# A fitted model's guesses for known or invented materials

crystal, space group, case, theory, remark, result
Cu5Ta2Te12, C2/m, (100) surface, ML-r2SCAN meta-GGA, -, specific surface energy 0.1 J m⁻²
"In0.3125Ga0.6875As0.1875Sb0.8125/InAlSb (In content 25%) heterojunction, (001) orientation, at the in-plane lattice constant of InP", -, -, ML-HSE06+SOC, this method failed a lab check, VBO (first layer − the second layer) 0.2 eV
Au2 Mg1 S4 Te2, "Cmmm, orthorhombic", -, ML-r2SCAN+rVV10, -, modulus of rigidity (G) 15 GPa
Cd1 Rh1 U1(1 0 2) surface, "Pnma, orthorhombic", -, ML-RPBE, -, ΔE_H (RPBE) -0.3 eV